Estimates for ideal, clean interfaces

{"formula": "Pca2₁ ZrO₂ (100)/P1̄ HfZrO₄ (001) [baddeleyite (001)] interface", "xc": "ML-r2SCAN+rVV10", "ideal work of separation [J/m²]": 3.6}
{"formula": "Cmcm YGe (010)/F4̄3m HfPdSn (110) interface", "xc": "ML-r2SCAN+rVV10", "remark": "this method failed a lab check: work of separation", "ideal work of separation [J/m²]": 2.4}